Surrogate-model predictions

* monoclinic HfO2 (space group P21/c), P on Hf's site next to a vacancy of O: ML-estimated HSE06 binding energy (positive if they attract) (between neutral defects) 1.64 eV
* CdTe (space group F-43m), Mn migration by the interstitial mechanism, zinc-blende, charge 0: ML-r²SCAN migration barrier 0.57 eV
* boron nitride (space group F-43m), B-site Zn neighboring B-site Mg: surrogate HSE06 (remark: shallow levels aren't counted) transition level above valence band (+1/0) 0.22 eV
* monoclinic zirconium(IV) oxide, calcium–nitrogen complex (Ca(Zr)–Nᵢ): ML-predicted HSE06 (remark: shallow levels aren't counted) transition level above valence band (+3/+1) 0.74 eV
* wurtzite aluminium nitride, carbon–iron complex (Cᵢ–Feᵢ): surrogate HSE06 binding energy (positive if they attract) (C_i(+4) + Fe_i(+1) → C_i–Fe_i(+5)) -1.87 eV
* diamond cubic elemental silicon (space group Fd3̄m), arsenic–tungsten complex (As(Si)–W(Si)): ML-HSE06 (remark: shallow levels aren't counted) transition level above valence band (+2/+1) 0.19 eV
* rhombohedral lanthanum aluminium oxide, gallium–zirconium complex (Ga(Al)–Zr(La)): surrogate HSE06 binding energy (positive if they attract) (Ga_Al(+1) + Zr_La(+1) → Ga_Al–Zr_La(+2)) 0.07 eV
* α-quartz silicon(IV) oxide (space group P3₂21), calcium–rhenium complex (Ca(Si)–Re(Si)): surrogate HSE06 (remark: shallow levels aren't counted) transition level above valence band (-1/-2) 6.14 eV
* beta-carborundum, chlorine–nitrogen complex (Cl(Si)–N(C)): ML-HSE06 (remark: shallow levels aren't counted) transition level above valence band (+1/0) 1.53 eV
* cubic zinc telluride, aluminum–zirconium complex (Al(Zn)–Zr(Zn)): surrogate HSE06 binding energy (positive if they attract) (Al_Zn(+1) + Zr_Zn(0) → Al_Zn–Zr_Zn(+1)) 0.16 eV
* cuprite red copper oxide (space group Pn3̄m), migration of the palladium interstitial, charge state 0: ML-predicted HSE06 migration barrier 0.56 eV
* zinc blende indium monophosphide (space group F4̄3m), migration of the tungsten interstitial, charge state +2: ML-r²SCAN migration barrier 1.31 eV
* GaSb (space group F-43m), vanadium migration by the interstitial mechanism, zinc-blende, charge +1: estimated r²SCAN migration barrier 0.87 eV
* rhombohedral yttrium oxide fluoride (space group R3̄m), migration of the sulfur interstitial, charge state -2: surrogate r²SCAN migration barrier 1.57 eV
* tungstenite (tungsten(IV) sulfide) (space group P6₃/mmc), calcium–tantalum complex (Ca(W)–Ta(W)): surrogate HSE06 binding energy (positive if they attract) (Ca_W(0) + Ta_W(-1) + h⁺ → Ca_W–Ta_W(0)) 0.5 eV
* alpha-aluminum(III) oxide, barium–fluorine complex (Ba(Al)–Fᵢ): surrogate HSE06 (remark: shallow levels aren't counted) transition level above valence band (+1/0) 1.07 eV